Estimated by a model fitted to DFT

R-3m Bi2Te3(0001) on P63mc CdBr2(0001) [4H polytype] by ML-estimated r2SCAN+rVV10 -> work of separation 0.18 J/m²
P-421c Pd4Se(001)/Cmcm LaRh(010) by ML-estimated r2SCAN+rVV10 -> work of separation 3.11 J/m²
Pm-3m LaMg(100)/P41212 SiO2(001) by ML-estimated r2SCAN+rVV10 (remark: this method failed a lab check: work of separation) -> work of separation 2.91 J/m²
P4/mmm CoPt(100) on P63/mmc NiSb(0001) by ML-estimated r2SCAN+rVV10 -> work of separation 3.75 J/m²